ML-r2SCAN predicts that the (11-20) surface of Pm3Sc3Cd2C2 in R-3m has a work function Φ of 2.66 eV.
ML-r2SCAN predicts that a (11-20)-oriented surface of Li4Pd3Ga in R3m has a work function Φ of 3.61 eV.
ML-r2SCAN+rVV10 predicts that the (11-20) surface of LaGaGe2 in P-3m1 has a work function Φ of 3.84 eV.
ML-r2SCAN predicts that a (101)-oriented surface of NbGeGa in P4/nmm has a work function Φ of 4.60 eV.
ML-r2SCAN predicts that a (011)-oriented surface of Cr5B2 in C2/c has a work function Φ of 4.31 eV.
ML-r2SCAN predicts that the (001) surface of Y2GaFe7Co6 in I4/mmm has a work function Φ of 3.61 eV.
ML-r2SCAN gives a (11-20)-oriented surface of KPrPb in P63/mmc a work function Φ of 2.76 eV.
ML-r2SCAN predicts that a (10-14)-oriented surface of Pt4N3 in R-3m has a work function Φ of 5.45 eV.
ML-r2SCAN+rVV10 gives a (20-1)-oriented surface of Hf3VS8 in C2/m a work function Φ of 6.02 eV.
ML-r2SCAN predicts that a (001)-oriented surface of Ca2ZrTl6Pd in P21/m has a work function Φ of 3.56 eV.
ML-r2SCAN predicts that a (100)-oriented surface of HfNi2 in Pnma has a work function Φ of 4.05 eV.
ML-r2SCAN predicts that a (010)-oriented surface of Hf3CeO in Cmcm has a work function Φ of 3.13 eV.
ML-r2SCAN predicts that a (221)-oriented surface of A15 Ta has a work function Φ of 3.94 eV.
ML-r2SCAN predicts that a (107)-oriented surface of Ti2NbMo2 in I4/mmm has a work function Φ of 4.26 eV.
ML-r2SCAN predicts that a (001)-oriented surface of Cd5O in C2/m has a work function Φ of 4.06 eV.
ML-r2SCAN gives a (30-31)-oriented surface of ScCrC2 in P63/mmc a work function Φ of 3.57 eV.
ML-r2SCAN predicts that a (001)-oriented surface of Pd3Ag6Au2 in P-1 has a work function Φ of 4.69 eV.
ML-r2SCAN+rVV10 predicts that a (001)-oriented surface of Y3BiS2 in Immm has a work function Φ of 2.95 eV.
ML-r2SCAN predicts that the (110) surface of MgMnSb3 in Pbcm has a work function Φ of 4.47 eV.
ML-r2SCAN predicts that a (10-10)-oriented surface of MgPd6Sb2 in P-62m has a work function Φ of 4.58 eV.
ML-r2SCAN predicts that the (10-13) surface of Zr30ZnIn4CH18 in P-31m has a work function Φ of 3.74 eV.
ML-r2SCAN gives a (10-17)-oriented surface of Ca2Zr6Ta9Ga6C3N8 in R3m a work function Φ of 3.50 eV.
ML-r2SCAN gives a (212)-oriented surface of Ba6Ga17Sn14Au2 in P-1 a work function Φ of 3.79 eV.
ML-r2SCAN gives a (10-14)-oriented surface of UHfAs2 in R-3m a work function Φ of 3.41 eV.